Properties predicted by machine learning (not first-principles results)

CsRbZrO$_{3}$ (P2$_{1}$/c)
functional: ML-G0W0 with spin-orbit coupling
estimated energy band gap: 6.03 eV

SrCa$_{2}$WN$_{4}$ (Pbca)
functional: ML-HSE06 hybrid DFT
estimated energy band gap: 3.77 eV

C$_{5}$H$_{3}$ClCuN$_{2}$O$_{2}$ (Pbcm)
functional: ML-G0W0 with spin-orbit coupling
estimated energy band gap: 3.20 eV

Ge4H2OS4 (P21/c)
functional: ML-HSE06 hybrid DFT
estimated energy band gap: 2.80 eV